Surrogate-model predictions

Formula	Method	Remark	W$_{sep}$ [J m⁻²]
tetragonal Nb$_{3}$B$_{2}$(100) grown on orthorhombic Te$_{2}$SO$_{7}$(010)	surrogate r2SCAN+rVV10	this method failed a lab check: work of separation	1.53
wolframite indium niobate (010) grown on hexagonal gallium nitride (10$\bar{1}$0)	surrogate r2SCAN+rVV10	-	2.21
hexagonal thulium(10$\bar{1}$0) grown on tetragonal Zr$_{3}$GeO$_{8}$(001)	surrogate r2SCAN+rVV10	this method failed a lab check: work of separation	3.63
B$_{27}$-TiB(001) grown on hexagonal PtSn(10$\bar{1}$0)	surrogate r2SCAN+rVV10	-	2.74
hexagonal zirconium diboride (0001) grown on cubic TiIr$_{3}$(111)	surrogate r2SCAN+rVV10	-	5.95
Bi(0001) on C-ended Ti3AlC(111) (antiperovskite structure)	surrogate r2SCAN+rVV10	this method has passed no lab check, and failed one on pairs that react	1.11
R-3m Ti8C5(0001) on P63/mmc Nb2GaC(0001)	surrogate r2SCAN+rVV10	-	5.85
monoclinic gallium(III) selenide (010) grown on tetragonal barium titanate (110)	surrogate r2SCAN+rVV10	-	1.02
I41md NbAs(103) on Cmc21 Ag5SbS4(010)	surrogate r2SCAN+rVV10	this method failed a lab check: work of separation	0.94
hexagonal hafnium diboride (11$\bar{2}$0) grown on hexagonal Nb$_{5}$N$_{6}$(10$\bar{1}$0)	surrogate r2SCAN+rVV10	-	4.05
tetragonal Ba$_{2}$Nb$_{5}$O$_{9}$(001) grown on orthorhombic antimony selenide (100)	surrogate r2SCAN+rVV10	this method failed a lab check: work of separation	0.79
antiperovskite Ti$_{3}$AlN(110) grown on α-Pt$_{2}$Si(100)	surrogate r2SCAN+rVV10	-	4.8
hexagonal scandium diboride (10$\bar{1}$1) grown on pyrite-type ruthenium ditelluride (110)	surrogate r2SCAN+rVV10	this method failed a lab check: work of separation	2.32
cubic indium antimonide (100) grown on tetragonal magnesium fluoride (100)	surrogate r2SCAN+rVV10	-	0.34
rhombohedral PdCoO$_{2}$(01$\bar{1}$5) grown on rhombohedral Zr$_{3}$O(0001)	surrogate r2SCAN+rVV10	-	4.79
tetragonal BaNb$_{4}$O$_{6}$(001) grown on hexagonal nickel antimonide (10$\bar{1}$1)	surrogate r2SCAN+rVV10	-	1.5
cubic ruthenium disulfide (100) grown on tetragonal barium tritelluride (001)	surrogate r2SCAN+rVV10	-	1
hexagonal hafnium(0001) grown on cubic TiIr$_{3}$(100)	surrogate r2SCAN+rVV10	-	6.57
Fm-3m CsF(110) on P42/mnm MgF2(110)	surrogate r2SCAN+rVV10	-	0.54
fluorite-type praseodymium dihydride (111) grown on hexagonal tungsten carbide (10$\bar{1}$1)	surrogate r2SCAN+rVV10	-	2.77
rhombohedral trinickel diselenide (01$\bar{1}$2) grown on orthorhombic scandium digermanide (021)	surrogate r2SCAN+rVV10	-	1.89
tetragonal Ti$_{5}$Te$_{4}$(110) grown on orthorhombic As$_{2}$SO$_{6}$(001)	surrogate r2SCAN+rVV10	this method failed a lab check: work of separation	0.52
cubic TmAu(110) grown on cubic hafnium dodecaboride (110)	surrogate r2SCAN+rVV10	-	3.51
L21 Co$_{2}$MnAl(111) grown on α-Pt$_{2}$Si(112)	surrogate r2SCAN+rVV10	-	3.9
L12 ThRh$_{3}$(100) grown on cubic strontium zirconate (100)	surrogate r2SCAN+rVV10	this method failed a lab check: work of separation	2.16
CsCl-type TmTl(100) grown on fcc gold(111)	surrogate r2SCAN+rVV10	-	3.25
cubic rhodium silicide (100) grown on tetragonal Ti$_{4}$O$_{5}$(001)	surrogate r2SCAN+rVV10	-	2.37
hexagonal aluminum nitride (10$\bar{1}$0) grown on rhombohedral RbLuS$_{2}$(10$\bar{1}$1)	surrogate r2SCAN+rVV10	-	0.67
orthorhombic beryllium silicon nitride (010) grown on hexagonal silver cobalt oxide (0001)	surrogate r2SCAN+rVV10	-	1.62
B2 ErMg(110) grown on trigonal Zr$_{5}$Te$_{6}$(11$\bar{2}$0)	surrogate r2SCAN+rVV10	-	1.88
monoclinic zinc tungstate (010) grown on silica(100) (P4$_{1}$2$_{1}$2)	surrogate r2SCAN+rVV10	-	1.83
Im-3m Cr(100) on Pnnm CuSe2(001)	surrogate r2SCAN+rVV10	-	3.1